About these data: all values are estimated by a machine-learned model of the named method and are neither calculated nor measured. Some random noise has been added.

ML-estimated r2SCAN segregation energy per atom (most stable interface position minus a position inside the semiconductor) for a single Cr interstitial at the interface that Si(111) forms with Rh2Si (Co2Si type) (remark: an idealized interface): about -1.9 eV.
ML-estimated r2SCAN predicts the solute segregation energy (energy with the dopant at its preferred interface site less that with it in the semiconductor) for the Mo3Ga/Si(110) heterointerface hosting a single Mo interstitial (remark: an idealized interface) to be about -2.5 eV.
In the case of interstitial B where CaSi meets Ge(001) (remark: an idealized interface), the segregation energy (negative when the best interface site is more stable than a site inside the semiconductor) from ML-estimated r2SCAN is about -3.4 eV.
For one P atom in place of a host Ge atom at the ZrSi2/Ge(001) interface (remark: an idealized interface), the interfacial segregation energy expected from ML-estimated r2SCAN is -2.0 eV.
